Properties predicted by machine learning for materials that may not exist (not first-principles results).

## BaCdTe2P2Se5S3 (P-1, #2)
ML-DFT-HSE06 results
optical birefringence: 0.483

## Sr6Ni5O15 (R32, #155)
ML-PBEsol+U results
optical birefringence: 0.557

## HgMg2SeS2 (Cmc21, #36)
ML-DFT-HSE06 results
optical birefringence: 0.049

## Sn3Ge3Mo4WO22 (Pmc21, #26)
ML-DFT-r2SCAN results
optical birefringence: 0.222

## Li2Ni5O9 (P1, #1)
ML-DFT-HSE06 results
optical birefringence: 0.711

## Ho(SnO3)Cl (Pnma, #62)
ML-DFT-r2SCAN results
optical birefringence: 0.058

## Ba2Ta6O15(TeO3)2 (C2/m, #12)
ML-DFT-r2SCAN results
optical birefringence: 0.111

## AgMgCdGaTe4 (I-4)
ML-r²SCAN and r²SCAN+rVV10 results
optical birefringence: 0.017